Approximate values from a learned model (not simulated directly):

Compound  Method  Remark  Interface separation energy [J m⁻²]
cubic LaNi2(111) with a rutile-type IrO2(100) overlayer  ML-r2SCAN+rVV10  this method failed a lab check  4.38
P63/mmc Zr(0001) on P4/nmm ThOTe(001)  ML-r2SCAN+rVV10  this method failed a lab check  1.59
tetragonal MnAl(001) with a delafossite PtCoO2(01-12) overlayer  ML-r2SCAN+rVV10  this method failed a lab check  3.39
I-42d CuAlS2(110) on Fm-3m NaBr(110)  ML-r2SCAN+rVV10  this method failed a lab check  0.45
hexagonal ScB2(10-11) with a rhombohedral SrNiF6(10-10) overlayer  ML-r2SCAN+rVV10  this method failed a lab check  4.06
rhombohedral GeTe(11-20) with a full-Heusler Co2MnGe(110) overlayer  ML-r2SCAN+rVV10  this method failed a lab check  1.95
cubic CdTe(110) with a tetragonal Zr5Te4(110) overlayer  ML-r2SCAN+rVV10  this method failed a lab check  0.46
MgCu2-type NdPt2(110) with a cubic BeSe(110) overlayer  ML-r2SCAN+rVV10  this method failed a lab check  1.50
I4/mmm La2BiO2(101) on Pmc21 InGaN2(010) [wurtzite (10-10)]  ML-r2SCAN+rVV10  this method failed a lab check  1.48
P6/mmm NbB2(0001) on F-43m InAs(110)  ML-r2SCAN+rVV10  this method failed a lab check  2.78
tetragonal CuAu(101) with a monoclinic Pb2O3(100) overlayer  ML-r2SCAN+rVV10  this method failed a lab check  1.15
Pnnm InS(010) on P-1 HfZrO4(001) [baddeleyite (001)]  ML-r2SCAN+rVV10  this method failed a lab check  1.23
P21/m HfTe3(001) on P63/mmc BN(0001)  ML-r2SCAN+rVV10  this method failed a lab check  0.30
Tb2Te3(0001) (R-3m) with a hexagonal NbN(10-10) overlayer  ML-r2SCAN+rVV10  this method failed a lab check  0.27
P21/m V2O5(001) on P-3m1 CeAg2P2(10-11)  ML-r2SCAN+rVV10  this method failed a lab check  1.03
tetragonal KAlF4(001) with a monoclinic Zn2V2O7(111) overlayer  ML-r2SCAN+rVV10  this method failed a lab check  0.29